# ML estimates for real and hypothetical materials

## rhombohedral MgSc3Si3Sn2 (R-3m)
ML-r²SCAN results
average sound velocity: 3.4 km s⁻¹

## orthorhombic Ba2Sc4In9Ge9 (Imm2)
ML-r²SCAN results
average sound velocity: 2.3 km s⁻¹

## orthorhombic Sc2Se2O (Ibam)
ML-r2SCAN+rVV10 results
average sound velocity: 3.2 km s⁻¹

## Bi3SiTe2 (C2/m)
ML-r²SCAN results
average sound velocity: 1.3 km s⁻¹

## rhombohedral Mg9Sc3Al6Sn3Ru2 (R3m)
ML-r²SCAN results
average sound velocity: 3.6 km s⁻¹

## tetragonal ScRu4ZnGa2 (P4/mmm)
ML-r²SCAN results
average sound velocity: 3.3 km s⁻¹

## cubic TmMgS2 (Fd-3m)
ML-r2SCAN+rVV10 results
average sound velocity: 3.3 km s⁻¹

## tetragonal Zn2Cr3Si2B2Pt9 (P4/mbm)
ML-r²SCAN results
average sound velocity: 2.6 km s⁻¹